Estimates, from a fitted model

MgSnP2 (ML-estimated electronic dielectric constant: 7.1)
As discussed, the ML-estimated electronic permittivity of Cd0.88OZn0.12 is 5.9.